Q: What does ML-HSE06 with spin-orbit coupling where it matters, averaged at 300 K, over all directions give for AgInSiTe4 [I-4]?
A: The ⟨m_h*⟩ (HSE06) is 0.54 m₀.

Task: estimate the ML-DFT (r2SCAN) result for the amorphous SiO2/HfO2 interface modified by an oxide layer of 50 at.% Mg and 50 at.% V on a cation basis (remark: a learned potential made the glass; this method failed a lab check; the HfO2 is largely crystalline).
Answer: ΔVt -0.202 V

Q: What does ML-DFT (r2SCAN) give for In2Cr3O12 [Pbcn, #60]?
A: The estimated band gap is 2.87 eV.

Q: What does ML-r²SCAN+rVV10 give for La2SbSe [P4/mmm, #123]?
A: The estimated band gap is 0.00 eV.